ML-r²SCAN with HSE06's shift predicts that amorphous Si–Zr–O (24.3 at.% Si, 9 at.% Zr and 66.7 at.% O) (remark: a learned potential made the glass; this method failed a lab check) has an estimated band gap energy by the Tauc method of 5.92 eV.

ML-r²SCAN gives La3CoAs6Pd2Rh3 (space group Cmmm) a shear modulus of 52 GPa.

ML-r²SCAN+rVV10 gives rhombohedral AlV₄S₈ (for T = 300 K) a lattice contribution to thermal conductivity in the isotopically pure limit of 11.6 W/m-K.

ML-r²SCAN+rVV10 with HSE06 band edges predicts that R-3 CaSnO3(0001) on F-43m ZnTe(111)B, fit 2 has a valence band offset ΔEv (positive if lower in ZnTe) of -2.83 eV.

ML-r²SCAN predicts that monoclinic Co₄₇BeSi₂₃B (space group Pm, No. 6) has an estimated E_gap of 0.00 eV.

ML-HSE06+D3 gives rhombohedral Li₄MgP₂ (lithium magnesium phosphide) (space group R3̄m, No. 166) an estimated E_gap of 1.85 eV.

ML-r²SCAN+rVV10 predicts that amorphous Al–La–Ti–Hf–O (14.3 at.% Al, 10.9 at.% La, 7.9 at.% Ti, 4.5 at.% Hf and 62.5 at.% O) (remark: a learned potential made the glass) has a tensile modulus of 110 GPa.

ML-r²SCAN+rVV10 gives the NdPdBi(110)/Ca₂ZnN₂(001) interface (remark: this method failed a lab check) a work per unit area to separate the interface into two free surfaces of 0.98 J/m^2.

ML-r²SCAN gives La2Ir3 (space group Fm-3m) a shear modulus of 41.0 GPa.

ML-r²SCAN gives tetragonal Y₄SnAs₅ (yttrium tin arsenide) (space group I4/m, No. 87) a ρ(300 K) of 43.3 μΩ-cm.

ML-r²SCAN predicts that amorphous Te–Ta–O (27.6 at.% Te, 4.9 at.% Ta and 67.5 at.% O) (remark: a learned potential made the glass) has a dielectric constant κ (static) of 24.2.

ML-r²SCAN predicts that a rhombohedral Dy₆U₆Al₆Co₄Ge₁₄Ru₃(0001) slab (space group R3̄m, No. 166) has a work function φ of 3.61 eV.